Surrogate-model predictions

According to surrogate r2SCAN+rVV10, the YAlO3 (100)–Pd (001) interface (remark: this method failed a lab check: a work of adhesion's change between two substrates) has an ideal work of separation (W_sep) of 1.46 J m⁻².
According to surrogate r2SCAN+rVV10, Fm-3m Cu(111) on R-3m RbTbSe2(10-14) (remark: this method failed a lab check: work of separation) has a separation work of 0.87 J m⁻².
At the surrogate r2SCAN+rVV10 level, the R-3m NaErS2 (0001)/Cmcm DyCl3 (021) interface shows a separation work of 0.38 J m⁻².
At the surrogate r2SCAN+rVV10 level, the P63/mmc Ta3AlC2 (0001)/P6/mmm NdGa2 (10-11) interface shows a separation work of 3.44 J m⁻².
According to surrogate r2SCAN+rVV10, Pm-3m Pd3Sn(111) on C2/m TaTe2(20-1) has a separation work of 1.13 J m⁻².
At the surrogate r2SCAN+rVV10 level, P4/nmm CaHBr(001) on Pnma BaCO3(101) shows a separation work of 0.21 J m⁻².
At the surrogate r2SCAN+rVV10 level, Cmcm LaRh(010) on I4/mmm In(101) shows a separation work of 1.71 J m⁻².
According to surrogate r2SCAN+rVV10, the Al-terminated Ti2AlC (0001)–Cu (111) interface (remark: this method has passed no lab check, and failed one on pairs that react) has an ideal work of separation (W_sep) of 3.21 J m⁻².